Machine-learning estimates, not calculations

rhombohedral NiS(11-20)/rock-salt CdO(100) / estimated r²SCAN+rVV10 (remark: this method failed a lab check: work of separation) / work of separation: 0.63 J/m2